# Predictions of a model fitted to DFT for possibly hypothetical materials

According to ML-r2SCAN, Al3In4Ga2As3Se9 in Fddd (remark: without LO-TO splitting) has a highest phonon wavenumber at q = 0 (without LO–TO splitting) of 411 cm⁻¹. According to ML-r2SCAN+rVV10, Ba$_2$Al$_5$Cu$_5$Sn$_3$S$_{20}$ in Imm2, #44 (remark: without LO-TO splitting) has a highest phonon wavenumber at q = 0 (without LO–TO splitting) of 486 cm⁻¹. At the ML-r2SCAN+U level, Gd$_2$W$_2$O$_9$ in P2$_1$/c, #14 (remark: without LO-TO splitting) shows a highest phonon wavenumber at q = 0 (without LO–TO splitting) of 913 cm⁻¹. At the ML-r2SCANh level, HfSnS$_4$ in P2/c, #13 (remark: without LO-TO splitting) shows a highest phonon wavenumber at q = 0 (without LO–TO splitting) of 376 cm⁻¹. At the ML-HSE06 level, BeS$_2$ in P$\bar{4}$2$_1$m, #113 (remark: without LO-TO splitting) shows a highest phonon wavenumber at q = 0 (without LO–TO splitting) of 647 cm⁻¹. According to ML-r2SCAN, Cu$_3$YS$_4$ in I$\bar{4}$2m, #121 (remark: without LO-TO splitting) has a highest phonon wavenumber at q = 0 (without LO–TO splitting) of 347 cm⁻¹. According to ML-r2SCAN, Mg$_2$RuPt$_9$ in P4/mmm, #123 (remark: without LO-TO splitting) has a highest phonon wavenumber at q = 0 (without LO–TO splitting) of 247 cm⁻¹. At the ML-r2SCAN level, sodium plumbite in P$\bar{1}$, #2 (remark: without LO-TO splitting) shows a highest phonon wavenumber at q = 0 (without LO–TO splitting) of 526 cm⁻¹. According to ML-r2SCAN+U, Ca2MnVO4 in P2/m (remark: without LO-TO splitting) has a highest phonon wavenumber at q = 0 (without LO–TO splitting) of 536 cm⁻¹. At the ML-HSE06 level, Ba$_4$Ti$_3$O$_{10}$ in Cmc2$_1$, #36 (remark: without LO-TO splitting) shows a highest phonon wavenumber at q = 0 (without LO–TO splitting) of 776 cm⁻¹. According to ML-r2SCAN+rVV10, Tl$_2$V$_4$SiNi$_4$Te$_8$ in P2$_1$, #4 (remark: without LO-TO splitting) has a highest phonon wavenumber at q = 0 (without LO–TO splitting) of 418 cm⁻¹. At the ML-r2SCAN level, Ca$_4$La$_3$Ga$_4$Co$_9$S$_{28}$ in P2$_1$/m, #11 (remark: without LO-TO splitting) shows a highest phonon wavenumber at q = 0 (without LO–TO splitting) of 433 cm⁻¹. According to ML-r2SCAN, CoNbO4 in C2/m (remark: without LO-TO splitting) has a highest phonon wavenumber at q = 0 (without LO–TO splitting) of 908 cm⁻¹. At the ML-r2SCAN level, YAg(CO$_3$)$_2$ in C2/c, #15 (remark: without LO-TO splitting) shows a highest phonon wavenumber at q = 0 (without LO–TO splitting) of 1541 cm⁻¹. According to ML-r2SCAN, Nb$_6$BiRuO$_{18}$ in P$\bar{1}$, #2 (remark: without LO-TO splitting) has a highest phonon wavenumber at q = 0 (without LO–TO splitting) of 893 cm⁻¹. According to ML-r2SCAN+D4, GaGeTe$_3$ in Aem2, #39 (remark: without LO-TO splitting) has a highest phonon wavenumber at q = 0 (without LO–TO splitting) of 267 cm⁻¹. According to ML-r2SCAN+rVV10, In2AsPSe4S4 in P-1 (remark: without LO-TO splitting) has a highest phonon wavenumber at q = 0 (without LO–TO splitting) of 518 cm⁻¹. According to ML-r2SCAN, AgCuAl$_2$Be$_4$ in I$\bar{4}$2m, #121 (remark: without LO-TO splitting) has a highest phonon wavenumber at q = 0 (without LO–TO splitting) of 596 cm⁻¹. According to ML-r2SCAN+U+rVV10, Fe(NH3)2C2O4 in C2/c (remark: without LO-TO splitting) has a highest phonon wavenumber at q = 0 (without LO–TO splitting) of 3531 cm⁻¹. At the ML-r2SCAN+rVV10 level, Ag$_2$Al$_2$Te$_3$S in C2, #5 (remark: without LO-TO splitting) shows a highest phonon wavenumber at q = 0 (without LO–TO splitting) of 402 cm⁻¹. According to ML-r2SCAN, barium pyrosulfate in P$\bar{1}$, #2 (remark: without LO-TO splitting) has a highest phonon wavenumber at q = 0 (without LO–TO splitting) of 1336 cm⁻¹. According to ML-r2SCAN+rVV10, Tl$_2$MnSnTe$_4$ in I$\bar{4}$2m, #121 (remark: without LO-TO splitting) has a highest phonon wavenumber at q = 0 (without LO–TO splitting) of 202 cm⁻¹. At the ML-r2SCAN+U level, CaSTi$_2$O$_6$ in P$\bar{1}$, #2 (remark: without LO-TO splitting) shows a highest phonon wavenumber at q = 0 (without LO–TO splitting) of 933 cm⁻¹. At the ML-r2SCAN level, Y$_2$MgO$_4$ in Fd$\bar{3}$m, #227 (remark: without LO-TO splitting) shows a highest phonon wavenumber at q = 0 (without LO–TO splitting) of 587 cm⁻¹. According to ML-r2SCAN, HfAuAl in F-43m (remark: without LO-TO splitting) has a highest phonon wavenumber at q = 0 (without LO–TO splitting) of 260 cm⁻¹. At the ML-r2SCAN level, DyCuGeAs in R3m, #160 (remark: without LO-TO splitting) shows a highest phonon wavenumber at q = 0 (without LO–TO splitting) of 233 cm⁻¹. At the ML-r2SCAN+rVV10 level, BaCaMgAsP in P21/c (remark: without LO-TO splitting) shows a highest phonon wavenumber at q = 0 (without LO–TO splitting) of 322 cm⁻¹. At the ML-r2SCAN+rVV10 level, Sr$_2$MgGeTe in P6$_3$/mmc, #194 (remark: without LO-TO splitting) shows a highest phonon wavenumber at q = 0 (without LO–TO splitting) of 277 cm⁻¹. At the ML-r2SCAN+U level, Ca$_3$VO$_4$ in I4/mmm, #139 (remark: without LO-TO splitting) shows a highest phonon wavenumber at q = 0 (without LO–TO splitting) of 471 cm⁻¹. According to ML-r2SCAN, In3Ga2Al4As9 in Imm2 (remark: without LO-TO splitting) has a highest phonon wavenumber at q = 0 (without LO–TO splitting) of 363 cm⁻¹. At the ML-r2SCAN+rVV10 level, NaGeH in P2$_1$/m, #11 (remark: without LO-TO splitting) shows a highest phonon wavenumber at q = 0 (without LO–TO splitting) of 1880 cm⁻¹. According to ML-r2SCAN, SrTaTi$_4$AgO$_{12}$ in P$\bar{1}$, #2 (remark: without LO-TO splitting) has a highest phonon wavenumber at q = 0 (without LO–TO splitting) of 871 cm⁻¹.